Rough figures, taken from calculations and perturbed at random

approximate HSE06 run on polar orthorhombic HfO2, N replacing an O atom beside Mg in place of one Hf atom (remark: the host may rearrange around Mg_Hf–N_O(0); the host may rearrange around Mg_Hf(0)) finished: binding energy, neutral complex from neutral partners = 2.85 eV